Estimates for ideal, clean interfaces

cadmium germanium arsenide (101) on top of potassium chloride (110) by ML-predicted r2SCAN+rVV10 → ideal work of separation (W_sep) 0.39 J/m^2
F-43m AlP(110) on I-42d AgGaS2(101) by ML-predicted r2SCAN+rVV10 → ideal work of separation (W_sep) 0.9 J/m^2
Fd-3m C(111) on Pnma Ca3SiO(100) by ML-predicted r2SCAN+rVV10 → ideal work of separation (W_sep) 1.86 J/m^2
Pbam Pb3O4(110) on P21/m V2O5(001) by ML-predicted r2SCAN+rVV10 → ideal work of separation (W_sep) 0.37 J/m^2
NdPt2(110) on top of copper(110) by ML-predicted r2SCAN+rVV10 → ideal work of separation (W_sep) 3.04 J/m^2
Pnma LaScO3(001) on Pnma SrHfO3(001) by ML-predicted r2SCAN+rVV10 → ideal work of separation (W_sep) 3.42 J/m^2
CuZn(110) on zirconium silicate (100) (zircon type) by ML-predicted r2SCAN+rVV10 (remark: this method failed a lab check: a work of adhesion's change between two substrates) → separation work 0.76 J/m^2
osmium(0001) on Li-terminated lithium aluminate (101) (γ-LiAlO2 type) by ML-predicted r2SCAN+rVV10 (remark: this method failed a lab check: a work of adhesion's change between two substrates) → separation work 0.89 J/m^2
Pm-3m NbO(110) on Pmmn Cu3Sn(100) by ML-predicted r2SCAN+rVV10 → ideal work of separation (W_sep) 1.52 J/m^2
Cmcm Hf3AlN(001) on P-3m1 PtSe2(0001) by ML-predicted r2SCAN+rVV10 → ideal work of separation (W_sep) 1.94 J/m^2
iridium oxide (100) on top of palladium sulfide (101) by ML-predicted r2SCAN+rVV10 (remark: this method failed a lab check: work of separation) → ideal work of separation (W_sep) 1.61 J/m^2
NiMnSb(111) on top of bcc tungsten(110) by ML-predicted r2SCAN+rVV10 → ideal work of separation (W_sep) 3.97 J/m^2
copper(100) on top of bismuth metasilicate (110) by ML-predicted r2SCAN+rVV10 (remark: this method failed a lab check: work of separation) → ideal work of separation (W_sep) 1.06 J/m^2
NbIr3(111) on top of Ca3SnO(110) by ML-predicted r2SCAN+rVV10 (remark: this method failed a lab check: work of separation) → ideal work of separation (W_sep) 2.06 J/m^2
iron(111) on top of scandium monotelluride (10-10) by ML-predicted r2SCAN+rVV10 → ideal work of separation (W_sep) 2.02 J/m^2
Pm-3m LuPd(110) on Pm-3m YbIn(100) by ML-predicted r2SCAN+rVV10 → ideal work of separation (W_sep) 2.22 J/m^2